Rough figures, taken from calculations and perturbed at random

Compound; System; Method; Remark; Pair binding energy (positive if bound) for S_O (q = +2) + Sn_Si (q = 0) + h⁺ → (S_O–Sn_Si) (q = +3) [eV]
α-quartz SiO2; S–Sn complex (S_O–Sn_Si); approximate HSE06 hybrid DFT; "S_O–Sn_Si(+3) may not be converged; S_O(+2) may not be converged; the host may rearrange around S_O(+2)"; 2.86